Surrogate-model predictions for real and hypothetical materials.

La2MgMnO6 in P2_1/c; ML-DFT-HSE06; optical permittivity ε_opt 4.80
Sc4V2O9 in P-3c1; ML-HSE06, on the structure from r2SCAN+U; optical permittivity ε_opt 4.46
K3Li7MgBiSb3 in P-1; ML-r2SCAN and r2SCAN+rVV10; optical permittivity ε_opt 6.61
MgVS2 in R-3m; ML-DFT-HSE06; optical permittivity ε_opt 6.23